Estimates, from a fitted model

Columns: ML-estimated bandgap [eV]; ML-estimated Debye temperature [kelvin]; ML-estimated thermal conductivity κ [W/(m K)]; ML-estimated heat of formation [eV/atom]; ML-estimated volume per atom [Å³]
SrHoLuS$_{4}$ (strontium holmium lutetium sulfide) 2.8 276 1.7 -2.4 23.7
SrLi$_{2}$Si$_{4}$S$_{10}$ 3.7 310 1.2 -1.2 21.6
NaNdO$_{2}$ (sodium neodymium oxide) 5.1 401 3.6 -3.0 15.16
Ba$_{2}$Mg$_{2.8}$Ca$_{0.2}$H$_{10}$ (barium magnesium calcium hydride) 3.5 404 3.1 -0.45 12.86
BaSi6PbN10 3.2 573 5.7 -1.1 12.41
Cu$_{3}$Mg$_{3}$La$_{2}$Na$_{2}$Se$_{10}$ 1.6 241 0.9 -1.3 22.9
CuNiC$_{4}$N$_{3.6}$Sn$_{0.4}$ 2.6 245 2.9 0.32 17.74
orthorhombic Sn$_{0.7}$Pb$_{2.3}$O$_{4}$ (tin lead oxide) (Pbam, orthorhombic) 2.5 234 1.5 -1.4 16.30
K2CoSe8 1.4 167 0.8 -0.53 27.6
monoclinic CdKSbSe$_{3}$ (P2$_{1}$/c, monoclinic) 1.7 156 0.60 -0.70 29.5
LaPbO$_{2}$Br 3.5 207 1.3 -2.5 20.9
Pnma Fe2SiTe1.2Se2.8 0.8 211 1.6 -0.39 23.3
tetragonal CsB$_{3}$S$_{10}$P$_{2}$ (I4$_{1}$/a, tetragonal) 3.5 222 1.7 -0.60 23.5
Rb$_{0.5}$Cs$_{1.5}$Se (rubidium cesium selenide) 3.1 115 0.67 -1.3 44.4
TiBa$_{2}$TeO$_{6}$ 3.1 337 1.4 -2.7 15.15
orthorhombic KPr$_{2}$CuSe$_{4}$ (potassium praseodymium copper selenide) (Cmcm, orthorhombic) 1.6 218 1.2 -1.7 27.1
BaMnO$_{2}$ (barium manganese oxide) 2.6 312 2.4 -2.5 16.63
Nb$_{4}$GaO$_{8}$ (niobium gallium oxide) 0.40 485 2.4 -2.6 12.13
K$_{2}$BaSiTe$_{4}$ 2.1 145 0.79 -1.1 36.8
Gd$_{4}$TiS$_{4}$O$_{4}$ 1.1 326 1.6 -3.0 17.76
hexagonal Sc$_{0.6}$Ga$_{0.4}$N (scandium gallium nitride) (P6$_{3}$mc, hexagonal) 2.9 638 7.2 -1.5 11.46
Cd$_{0.05}$Hg$_{0.95}$S (cadmium mercury sulfide) 1.4 149 0.76 -0.28 24.5
Ni$_{0.2}$Mg$_{0.8}$WO$_{4}$ (nickel magnesium tungsten oxide) 3.5 458 3.5 -2.4 10.88
Mg$_{2}$Ge$_{0.32}$Si$_{0.68}$ 0.75 535 4.0 -0.28 21.4